Approximate values from a learned model (not first-principles results).

Within ML-r2SCAN+rVV10, glassy Zn₀.₇₈Si₀.₁₁Ga₀.₁₁O₁.₁₆₅ (remark: a learned potential made the glass) is found to have an elastic modulus (E) of 88 GPa. Within ML-HSE06, the (101) surface of CsGe2SiP3 (Pnma) (from the bulk band edges) is found to have an E_vac − E_VBM of 4.03 eV. The neutral Pr vacancy in tetragonal PrRh₂Si (I4₁/amd) (Pr-rich) was studied in ML-r2SCAN, where its E_form equals 4.49 eV. amorphous Ge41Si39Hf20 oxide was studied in ML-r2SCAN+rVV10 (remark: a learned potential made the glass), where its density ρ equals 4.05 g/cc.